Surrogate-model predictions

Within surrogate HSE06, the C_Zr-N_O complex in monoclinic ZrO2 is found to have an energy gain upon C_Zr(-4) + N_O(-1) → C_Zr–N_O(-5) of -0.42 eV. The Lu_In-Sr_Zn complex in InGaZnO4 [P2/m] (an ordered alloy) was studied in estimated HSE06, where its neutral-state association energy equals 0.05 eV. Within ML-estimated HSE06, a nearest-neighbor pair of a Mn atom at an interstitial site and Zn at a Si site in diamond cubic Si [Fd-3m] is found to have a complex binding energy for total charge +1 of 2.03 eV. Within ML-predicted HSE06, Se occupying one O site next to Zn on the Si sublattice in alpha-quartz SiO2 [P3221] is found to have a binding energy (positive if they attract) (Se_O(0) + Zn_Si(0) → Se_O–Zn_Si(0)) of 4.07 eV. Within ML-HSE06, the Mo_Hf-Mo_Hf pair in polar orthorhombic HfO2 is found to have a pair binding energy (Mo_Hf(-4) + Mo_Hf(-4) → Mo_Hf–Mo_Hf(-8)) of -1.1 eV. Within ML-predicted HSE06, the Ga_Zn-Hf_Zn complex in zincite (ZnO) is found to have a binding energy for all-neutral constituents of -0.87 eV. Within ML-predicted HSE06, Re at a site normally held by Al directly beside Hf substituting for Al in α-Al2O3 is found to have a binding energy of the 0 complex of 1.52 eV. Mo on the S sublattice and one Ti atom in place of a host Mo atom on neighbouring sites in 2H-MoS2 [P63/mmc] was studied in ML-HSE06, where its energy gain upon Mo_S(0) + Ti_Mo(-2) → Mo_S–Ti_Mo(-2) equals 0.29 eV.